# Estimates from a network trained on simulations for possibly hypothetical materials (not simulated directly)

According to ML-r2SCAN+rVV10, P213 PdGa(111) on P63/mmc WSe2(0001) (remark: this method failed a lab check) has a work of separation (WoS) of 0.81 J/m².

According to ML-r2SCAN+rVV10, SrSn(010) [Cmcm] deposited on germanium(111) [Fd-3m] (remark: this method failed a lab check) has a work of separation (WoS) of 1.30 J/m².

According to ML-r2SCAN+rVV10, Cu₂CdSnTe₄(001) [I-42m] deposited on V₃Ge(111) [Pm-3n] (remark: this method failed a lab check) has a work of separation (WoS) of 2.74 J/m².

At the ML-r2SCAN+rVV10 level, indium sulfide (001) [I4₁/amd] deposited on lanthanum niobate (010) [C2/c], coincidence cell 2 (remark: this method failed a lab check) shows a work of separation (WoS) of 0.71 J/m².

At the ML-r2SCAN+rVV10 level, Fm-3m Pt(111) on R-3m Sr2NI(0001) (remark: this method failed a lab check) shows a work of separation (WoS) of 0.70 J/m².

At the ML-r2SCAN+rVV10 level, hafnium nitride (100) [Fm-3m] deposited on silicon(110) [Fd-3m] (remark: this method failed a lab check) shows a work of separation (WoS) of 2.28 J/m².

At the ML-r2SCAN+rVV10 level, cadmium sulfide (10-10) [P6₃mc] deposited on aluminum phosphide (110) [F-43m] (remark: this method failed a lab check) shows a work of separation (WoS) of 0.73 J/m².

At the ML-r2SCAN+rVV10 level, tin(110) [I4₁/amd] deposited on tantalum oxynitride (100) [P2₁/c] (remark: this method failed a lab check) shows a work of separation (WoS) of 0.82 J/m².

At the ML-r2SCAN+rVV10 level, ZrCoBi(110) [F-43m] deposited on bismuth oxyiodide (001) [P4/nmm] (remark: this method failed a lab check) shows a work of separation (WoS) of 0.52 J/m².

According to ML-r2SCAN+rVV10, R-3c Zr3O(0001) on C2/c Lu2SiO5(11-1) (remark: this method failed a lab check) has a work of separation (WoS) of 1.90 J/m².

According to ML-r2SCAN+rVV10, MgPd(110) [Pm-3m] deposited on copper indium telluride (110) [I-42d] (remark: this method failed a lab check) has a work of separation (WoS) of 1.32 J/m².

At the ML-r2SCAN+rVV10 level, copper germanide (001) [Pmmn] deposited on barium titanate (110) [P4mm] (remark: this method failed a lab check) shows a work of separation (WoS) of 0.92 J/m².

At the ML-r2SCAN+rVV10 level, lanthanum oxyfluoride (101) [P4/nmm] deposited on lanthanum hafnate (110) [Fd-3m] (remark: this method failed a lab check) shows a work of separation (WoS) of 1.06 J/m².

According to ML-r2SCAN+rVV10, PdCu₃(111) [Pm-3m] deposited on PdCu₃(111) [Pm-3m], coincidence cell 2 (remark: this method failed a lab check) has a work of separation (WoS) of 3.60 J/m².

At the ML-r2SCAN+rVV10 level, platinum(100) [Fm-3m] deposited on germanium dioxide (100) [P4₂/mnm], coincidence cell 3 (remark: this method failed a lab check) shows a work of separation (WoS) of 0.87 J/m².

At the ML-r2SCAN+rVV10 level, P-3m1 CaO2H2(0001) on Fd-3m Si(111) (remark: this method failed a lab check) shows a work of separation (WoS) of 0.34 J/m².

According to ML-r2SCAN+rVV10, scandium monosilicide (001) [Cmcm] deposited on gallium antimonide (110) [F-43m] (remark: this method failed a lab check) has a work of separation (WoS) of 1.17 J/m².

According to ML-r2SCAN+rVV10, LiPd(10-11) [P-6m2] deposited on ScAlN₂(100) [Pmc2₁] [wurtzite (11-20)] (remark: this method failed a lab check) has a work of separation (WoS) of 1.90 J/m².

According to ML-r2SCAN+rVV10, P63/mmc WS2(0001) on Fm-3m KCl(100) (remark: this method failed a lab check) has a work of separation (WoS) of 0.24 J/m².

At the ML-r2SCAN+rVV10 level, MgO₂H₂(0001) [P-3m1] deposited on RbLuSe₂(11-20) [R-3m] (remark: this method failed a lab check) shows a work of separation (WoS) of 0.37 J/m².

At the ML-r2SCAN+rVV10 level, platinum(111) [Fm-3m] deposited on zinc orthostannate (001) [Imma] [spinel (100)] (remark: this method failed a lab check) shows a work of separation (WoS) of 1.66 J/m².

According to ML-r2SCAN+rVV10, gadolinium aluminate (110) [Pnma] deposited on boron arsenate (100) [I-4] (remark: this method failed a lab check) has a work of separation (WoS) of 1.43 J/m².

According to ML-r2SCAN+rVV10, beryllium sulfide (110) [F-43m] deposited on silicon diselenide (010) [Ibam] (remark: this method failed a lab check) has a work of separation (WoS) of 0.18 J/m².

At the ML-r2SCAN+rVV10 level, palladium ditelluride (0001) [P-3m1] deposited on germanium dioxide (110) [P4₂/mnm] (remark: this method failed a lab check) shows a work of separation (WoS) of 0.45 J/m².